Machine-learning estimates, not calculations

Hf3Si2(100) on top of Rb2PtCl6(100) by surrogate r2SCAN+rVV10 (remark: this method failed a lab check: work of separation) -> work of separation 1.01 J/m²
Im-3m Mo(110) on P-3m1 Ni2In3(10-10) by surrogate r2SCAN+rVV10 -> work of separation 3.39 J/m²
CsH(110) on top of BaS(100) by surrogate r2SCAN+rVV10 -> work of separation 0.46 J/m²
TiSe2(0001) on top of Ca(100) by surrogate r2SCAN+rVV10 -> work of separation 1.99 J/m²
P-4m2 Ga2AsP(112) [zincblende (110)] on R-3c LaAlO3(01-12) by surrogate r2SCAN+rVV10 -> work of separation 1.33 J/m²
orthorhombic BiVO4(010) on top of AlGa3N4(010) [wurtzite (11-20)] by surrogate r2SCAN+rVV10 -> work of separation 1.72 J/m²
CoAl(100) on top of CoCr2O4(110) by surrogate r2SCAN+rVV10 (remark: this method failed a lab check: work of separation) -> work of separation 2.71 J/m²
CoGe2(111) on top of LaOF(001) by surrogate r2SCAN+rVV10 (remark: this method failed a lab check: work of separation) -> work of separation 0.61 J/m²